compound  symmetry  theory  hole effective mass [m0]
Rb2CaPd3F12  C2/m  ML-r²SCAN+U  2.64